The numbers that follow are not calculations or measurements: all are machine-learned estimates of what the specified method would give. Some random noise has been added.

Going by ML-predicted r²SCAN, the segregation energy (final minus initial energy as the dopant leaves the semiconductor interior for the best interface site) for substitutional antimony on the Si site sitting between the LaGe film and the SiGe(100) surface (remark: an idealized interface) should be -0.7 eV.
Modelling a Cu–Cd defect pair (CuGe–CdGe) in Ge with ML-predicted HSE06, one finds that the pair binding energy (isolated defects minus complex) for neutral defects is about 0.8 eV.
Evaluating the binding energy (positive if they attract) (between neutral defects) for a Co–N defect pair (Co(Ga)–N(i)) in beta-gallium sesquioxide (C2/m) with ML-predicted HSE06 gives 1.7 eV.
Modelling a substitutional Sb impurity at the In site adjacent to Ag at an interstitial site in CuAu-I ordered InGaAs2 (ordered arrangement of the alloy atoms) with ML-predicted HSE06, one finds that the binding energy (energy released on pairing) for neutral defects is -0.1 eV.
[ML-predicted r2SCAN+rVV10] The relaxed separation work (lower of the values for leaving the impurity on the film or on the substrate) for the interface between Pd(001) and TiN(001) containing 9.8e14 atoms/cm² of nitrogen (remark: this method has passed no lab check, and failed one on pairs that react) is 0.5 J m-2.
The interfacial work of separation (both surfaces relaxed, impurity retained by the one that binds it more strongly) for Ba(110) in contact with B-terminated VB2(0001) across an interface containing a sheet density of 1.0e15 hydrogen atoms per cm² (remark: not checked against measurements), according to ML-predicted r²SCAN, is about 1.4 J m-2.
Going by ML-predicted r²SCAN, the relaxed work of separation for W(110) on CaO(110) with 3.1e14 titanium atoms per square centimetre between them (remark: not checked against measurements) should be 2.6 J m-2.
Within ML-predicted HSE06, the binding energy for neutral pair from neutral constituents (> 0 is attractive) for Hf on Zr's site next to interstitial Li in ZrSiO4 (I41/amd) comes to 1.1 eV.
With ML-predicted r2SCAN+rVV10, the relaxed interfacial work of separation for the Au(001)/Al-terminated Nb2AlC(0001) interface with 12.0 hydrogen atoms per square nanometre (remark: this method has passed no lab check, and failed one on pairs that react) is about 1.7 J m-2.
